Ga4Al12VAs15 (R3m)
functional: ML-r²SCAN
bulk modulus: 74 GPa

amorphous As30Ge36Se34
functional: ML-r²SCAN+rVV10
remark: a learned potential made the glass
formation energy: -0.03 eV/atom

Nb3WC4 (Pm-3m)
functional: ML-r²SCAN
resistivity at 300 K: 27.4 μΩ cm

LuNbO4 (P2/c), neutral O vacancy, O-rich
functional: ML-r²SCAN+rVV10
formation energy: 6.00 eV